Estimates, from a fitted model

For each compound: ML-estimated band gap [eV]; ML-estimated static dielectric constant; ML-estimated coefficient of linear thermal expansion [10⁻⁶ K⁻¹]
Al2 Be1 S4 = 4.2, 10, 11
CsPd = 1.7, 11, 32
As1 Fe3 S6 = 1.1, 13, 14
Al0.85Ge0.15Sb = 1.2, 14, 4.8
Ca2HP3O9 (P21/m) = 7.7, 7.7, 14
Ag3 Nb1 Se4 = 2.0, 5.9, 15
Er1 In1 O9 W2 = 3.8, 15, 7.4
orthorhombic Si3Ru1.8Zn0.2 (Pbcn) = 0.71, 35, 8